Approximate values from a learned model (not simulated directly).

| crystal | symmetry | theory | remark | result |
|---|---|---|---|---|
| In36.1Al2Sn1.6O60.3 glass | - | ML-r2SCAN+rVV10 | a learned potential made the glass | Young's modulus 111 GPa |
| monoclinic Bi3 P1 Sr6 | P21/c, #14 | ML-r2SCAN+rVV10 | - | shear modulus 13.1 GPa |
| orthorhombic P1 Te3 Ti4 | Cmmm, #65 | ML-PBEsol+SOC | - | phonon-limited resistivity at 300 K 79 μΩ cm |
| (10-12)-oriented trigonal O9 Sr3 Ti1 V2 surface | P-3m1, #164 | ML-r2SCAN | - | work function 4.03 eV |